Estimated by a model fitted to DFT

compound  space group  case  method  remark  result
m-HfO2  -  Cd–N complex (Cd_Hf–N_i)  estimated HSE06 hybrid DFT  -  pairing energy for Cd_Hf^{0} + N_i^{3+} → (Cd_Hf–N_i)^{3+} (isolated defects minus complex) 1.21 eV
tetragonal rutile SnO2  -  Na–Fe complex (Na_Sn–Fe_i)  ML-predicted HSE06 hybrid DFT  -  pairing energy for Na_Sn^{3-} + Fe_i^{2+} → (Na_Sn–Fe_i)^{-} (isolated defects minus complex) 3.66 eV
c-In2O3  -  Se–Ti complex (Se_O–Ti_In)  ML-predicted HSE06 hybrid DFT  -  pairing energy for Se_O^{2+} + Ti_In^{+} → (Se_O–Ti_In)^{3+} (isolated defects minus complex) -0.29 eV
monoclinic ZrO2  P21/c  Ca on Zr's site next to interstitial Ni  ML-HSE06 hybrid DFT  shallow levels aren't counted  donor level (+/0) above Ev 1.44 eV
α-Al2O3  -  Ge–Se complex (Ge_Al–Se_O)  surrogate HSE06 hybrid DFT  shallow levels aren't counted  double acceptor level (-/2-) above Ev 7.56 eV
wurtzite GaN  P6_3mc, hexagonal  Zr–Ga complex (Zr_Ga–Ga_i)  ML-HSE06 hybrid DFT  -  pairing energy for Zr_Ga^{+} + Ga_i^{3+} → (Zr_Ga–Ga_i)^{4+} (isolated defects minus complex) -0.98 eV
zircon-type HfSiO4  -  As–Zr complex (As_Hf–Zr_Si)  estimated HSE06 hybrid DFT  shallow levels aren't counted  transition level (4-/5-) above Ev 7.15 eV
low quartz (SiO2)  -  Zn–Be complex (Zn_Si–Be_i)  ML-estimated HSE06 hybrid DFT  shallow levels aren't counted  acceptor level (0/-) above Ev 6.3 eV